Approximate values: calculated results with some random noise added.

Approximate DFT-r2SCAN impurity energy in bulk Si0.5Ge0.5 relative to bulk silicon for Cl_i at the Si0.5Ge0.5/Si(111) heterointerface (sheet concentration of 1.95×10¹⁴ atoms/cm²) (remark: the alloy is an ordered stand-in): -0.2 eV.
The energy change on moving the impurity from the interior of InP to the interior of In0.5Ga0.5As obtained with approximate DFT-HSE06 for manganese sitting on gallium or indium sites where the In0.5Ga0.5As layer meets the underlying InP(001) (sheet concentration of 1.43×10¹⁴ atoms/cm²) is about -0.2 eV.
Next is carbon substituted for arsenic at the interface of In0.25Ga0.75As grown on GaAs(001) (sheet concentration of 1.56×10¹⁴ atoms/cm²), where approximate DFT-r2SCAN puts the energy change on moving the impurity from the interior of GaAs to the interior of In0.25Ga0.75As at about -0.09 eV.
For the solute energy difference (germanium interior minus silicon interior) for Al replacing Ge or Si at the interface between Ge and the Si(110) substrate (sheet concentration of 1.59×10¹⁴ atoms/cm²), the approximate DFT-HSE06 value is about -0.75 eV.
Applied to Cl_i at the Si0.75Ge0.25/Si(001) heterointerface (sheet concentration of 1.69×10¹⁴ atoms/cm²) (remark: the alloy is an ordered stand-in), approximate DFT-HSE06 gives the impurity energy in bulk Si0.75Ge0.25 relative to bulk silicon as -0.07 eV.
In the approximate DFT-r2SCAN description of Bi in place of Ge or Si at the interface of Si0.5Ge0.5 on Ge(001) (1.55×10¹⁴ per cm²) (remark: the alloy is an ordered stand-in), the impurity energy in bulk Si0.5Ge0.5 relative to bulk germanium is -0.1 eV.
We report the approximate DFT-r2SCAN energy change on moving the impurity from the interior of In0.5Ga0.5P to the interior of In0.5Al0.5P for F_i at the In0.5Al0.5P/In0.5Ga0.5P(001) heterointerface (sheet concentration of 1.55×10¹⁴ atoms/cm²) as -0.6 eV.
The value we adopt for the approximate DFT-r2SCAN solute energy difference (germanium interior minus silicon interior) of Pb replacing Ge or Si at the interface between Ge and the Si(111) substrate (sheet concentration of 1.95×10¹⁴ atoms/cm²) is 0.04 eV.
The table lists the approximate DFT-HSE06 energy change on moving the impurity from the interior of In0.5Ga0.5As to the interior of In0.5Al0.5As for Mn substituting for Al, Ga or In at the In0.5Al0.5As/In0.5Ga0.5As(001) interface (sheet concentration of 1.44×10¹⁴ atoms/cm²) as 0.12 eV.
